{"formula": "rubidium chromium telluride Rb2Cr2Te7", "sg": "P21/c", "xc": "ML-r2SCAN", "formation energy [eV/atom]": -0.61}
{"formula": "intermetallic Li9Mg3Sn", "sg": "F-43m", "xc": "ML-r2SCAN", "free-carrier plasma frequency [eV]": 4.71}
{"formula": "a-As0.27S0.22Sb0.2Ge0.18Se0.13", "xc": "ML-r2SCAN+D3", "remark": "a learned potential made the glass", "predicted band gap (tail states excluded) [eV]": 1.33}
{"formula": "amorphous Co75B25", "xc": "ML-r2SCAN", "remark": "a learned potential made the glass", "ρ [g/cm3]": 8.26}
{"formula": "BiScSi2O7", "sg": "C2", "case": "at T = 300 K", "xc": "ML-r2SCAN", "lattice thermal conductivity κ_pure of isotopically pure material [W/(m K)]": 3.7}
{"formula": "a-Al0.49Zr0.36Si0.15O1.75", "xc": "ML-r2SCAN with HSE06's shift", "remark": "a learned potential made the glass; this method failed a lab check", "predicted Tauc band gap [eV]": 5.51}
{"formula": "Cd(10-10)–α-In2Se3 monolayer (octahedral In down) interface", "xc": "ML-r2SCAN+rVV10", "Wad (unrelaxed) [J m-2]": 0.52}
{"formula": "a-Si0.7Nb0.21Al0.09O2.06", "xc": "ML-r2SCAN with HSE06's shift", "remark": "a learned potential made the glass; this method failed a lab check", "predicted Tauc band gap [eV]": 4.78}
{"formula": "strontium iron aluminum germanide Sr2Fe4AlGe3", "sg": "P-4m2", "xc": "ML-r2SCAN", "bulk elastic modulus [GPa]": 73}
{"formula": "CuAu(101) (P4/mmm) contact on SiSe2(010) (Ibam)", "xc": "ML-r2SCAN+rVV10 with HSE06 band edges", "remark": "this method failed a lab check", "Schottky barrier height for electrons [eV]": 0.53}
{"formula": "C", "sg": "P63/mmc", "case": "dilute Ti solute", "xc": "ML-r2SCAN+rVV10", "enthalpy of solution from the pure element [eV]": 4.46}
{"formula": "Rh4Ag3Pt", "sg": "Im-3m", "xc": "ML-r2SCAN", "bulk elastic modulus [GPa]": 189}
{"formula": "NiIr2MgB", "sg": "P4/mmm", "xc": "ML-r2SCAN", "free-carrier plasma frequency [eV]": 3.56}
{"formula": "La2GeI2 bilayer (space group No. 166)", "xc": "ML-r2SCAN+rVV10", "remark": "this method failed a lab check", "work of separation W_sep [J m-2]": 0.197}
{"formula": "a-Se0.7Ge0.12Sc0.11S0.07", "xc": "ML-r2SCAN", "remark": "a learned potential made the glass", "DC dielectric constant": 9.6}
{"formula": "Bi7ScSb8O32", "sg": "C2", "xc": "ML-r2SCAN+rVV10", "bulk elastic modulus [GPa]": 130}